# Surrogate-model predictions for possibly hypothetical materials (not calculations)

ML-DFT (r2SCAN) predicts that ZrZn₃Ge (Cmcm) has a plasma frequency of 3.97 eV. ML-r2SCAN+rVV10 gives a (210)-oriented surface of ThSn₃ (Pm-3m) a work function of 3.88 eV. ML-DFT (r2SCAN) predicts that MgPt₅Sb (P4/mmm) has an estimated band gap of 0.00 eV. ML-r2SCAN with HSE06's shift predicts that amorphous GeTeSe (atomic ratio Ge:Te:Se = 11:82:7) (remark: a learned potential made the glass; this method failed a lab check) has an estimated Tauc gap of 0.59 eV. ML-r2SCAN+rVV10 gives amorphous Si–B–O (21.1 at.% Si, 14.7 at.% B and 64.2 at.% O) (remark: a learned potential made the glass) a formation energy of -2.80 eV/atom. ML-r2SCAN on a learned potential's paths predicts that diffusion of interstitial Zn in Zn₃Al₂S₆ (C2) (ion charge: 1, path: the easiest) has a migration barrier of 0.71 eV. ML-DFT (r2SCAN) gives Co₂ZrIn (Fm-3m) an estimated band gap of 0.00 eV. ML-DFT (r2SCAN) gives ordered Mg₀.₇₅Cd₀.₂₅O (Cmmm) a bulk modulus of 160 GPa. ML-r2SCAN, from the Fermi surface predicts that MnHf₄ZrSn₄ (Pm) has a mean plasma frequency of 2.30 eV. ML-DFT (r2SCAN) predicts that a (10-12)-oriented surface of ordered Ta₀.₂₅Nb₀.₇₅Mn₂ (P3m1) has a work function of 4.03 eV. ML-r2SCAN+rVV10 gives P-3m1 Pr2O3(0001) on R-3m Ba2NF(10-14) (remark: this method failed a lab check) a work of separation of 0.85 J/m². ML-DFT (r2SCAN) predicts that CAg on amorphous ZrO2 with 4.5 O/nm² between them (remark: a learned potential made the glass; this method failed a lab check) has an effective work function of 4.66 eV.